{"compound": "Pt6Cs3Ge4Si2", "space_group": "Fmmm", "method": "ML-r²SCAN", "shear modulus [GPa]": 17.3}
{"compound": "SnNi2Ti2", "space_group": "P4/mbm", "method": "ML-r²SCAN", "shear modulus [GPa]": 77}
{"compound": "Fe2AgCsS4", "space_group": "P21", "method": "ML-r²SCAN", "shear modulus [GPa]": 12.1}
{"compound": "CaP2", "space_group": "P21/c", "method": "ML-r²SCAN", "shear modulus [GPa]": 27.3}